Compound; Space group; Functional; Bulk elastic modulus [GPa]
Ba4YV2FeO12; #62; ML-DFT (r2SCAN); 99